Estimates, from a fitted model

Columns: ML-estimated compression modulus [gigapascals]; ML-estimated Debye temperature θ_D [kelvin]; ML-estimated highest zone-centre phonon frequency [cm⁻¹]; ML-estimated volume per atom [Å³ per atom]; ML-estimated thermal conductivity [W/(m K)]
ruthenium dinitride, 339, 710, 895, 8.64, 74
Y2Co, 50.1, 200, 183, 24.3, 1.86
CsAlGe5O12, 91, 430, 1033, 14.25, 2.66
Ca2MnGe2S7, 45.7, 290, 444, 22.9, 1.33
SrYCo4O7, 117, 390, 666, 12.82, 3.32
CsYO2, 85, 340, 466, 18.43, 2.41
La0.25Pr0.75Bi, 55, 180, 133, 34.0, 2.78
Be3Ga2Ge6O18, 149, 550, 1052, 12.11, 6.9
La0.6Y0.4H3, 71, 430, 1575, 10.62, 3.61
Ge2Pd, 118, 260, 221, 16.96, 24.6
SiTe3Rh, 41.5, 200, 488, 26.2, 2.23
Rb3PtF7, 28.6, 210, 550, 17.63, 0.87
ZrTiMnSO4, 130, 460, 698, 13.28, 2.18
GaMn2C, 146, 480, 658, 11.54, 16.2
FePS4, 30.6, 270, 601, 20.8, 3.61
Ga2Hg0.7Be0.3Se4, 45.6, 220, 436, 24.3, 1.20